Predictions of a model fitted to DFT for materials that may not exist.

We ran ML-r²SCAN on amorphous Si$_{30.1}$Mg$_{2.8}$La$_{1.7}$O$_{65.5}$ (remark: a learned potential made the glass) and found that its form. energy is -2.95 eV per atom.

When Nb₃AlN(130) surface (Cmcm) is calculated with ML-r²SCAN, the ΔE_O* (r2SCAN) is -2.44 eV.

We ran ML-r²SCAN+rVV10 on Cmcm ZrSi2(001) on P63mc CdS(11-20) (remark: this method failed a lab check) and found that its work of separation is 0.91 J m⁻².

We ran ML-r²SCAN+U on Cu(NH₃)₂CO₃ (P2₁/c) and found that its m_h is 12.4 m_0.

We ran ML-HSE06 on the (001) surface of ThCl4 (P2/c) (from the bulk band edges) and found that its E_vac − E_VBM is 8.81 eV.

When interstitial H in Na2CaSe2 (R-3m) is calculated with an ML model of the study of a defect (r²SCAN+rVV10, against HSE06's band edges) (remark: further charges may be stable), the defect formation energy (DFE) with E_F at the center of the band gap, under defect-favoring growth conditions is 1.98 eV.

When VMnCo₄Ga₂ (R3̄m) is calculated with ML-PBEsol, the estimated electronic band gap is 0.00 eV.

When the cobalt–bismuth anti-site defect pair in Co₃Bi (I4̄) (charge: 0) is calculated with ML-r²SCAN, the site-exchange energy for two neighboring atoms is 1.57 eV.

When NaPdGa (Pnma) is calculated with ML-r²SCAN, the estimated electronic band gap is 0.00 eV.

We ran ML-r²SCAN on O in Rh at 850 K and found that its grain boundary segregation free energy is -1.12 eV.

When a-Si₀.₆₆Ba₀.₁₈Al₀.₁₆O₀.₀₅₉N₁.₁₂₁ is calculated with ML-r²SCAN (remark: a learned potential made the glass), the static relative permittivity ε_r is 10.6.

We ran ML-r²SCAN+rVV10 with HSE06 band edges on P63/mmc Dy(10-11) on P63mc CdS(11-20) (remark: this method failed a lab check; 4f levels left out) and found that its electron barrier height is -0.10 eV.

We ran ML-r²SCAN+rVV10 on a-Ge₆P₁₀Te₅₂S₃₂ (remark: a learned potential made the glass) and found that its energy of formation from the elements is 0.01 eV per atom.

We ran ML-r²SCAN with HSE06's shift on a-(ZrO₂)₀.₄₅(TiO₂)₀.₃(ZnO)₀.₂₅ (remark: a learned potential made the glass; this method failed a lab check) and found that its estimated E_Tauc is 4.34 eV.

We ran ML-r²SCAN, quasi-harmonic to first order on Ti₄GaCo₅ (R3̄m) and found that its mean linear thermal expansion coefficient at 300 K from r2SCAN is 8.2 ppm/°C.

When CaNbN2 (R-3m) is calculated with ML-r²SCAN, the estimated electronic band gap is 0.00 eV.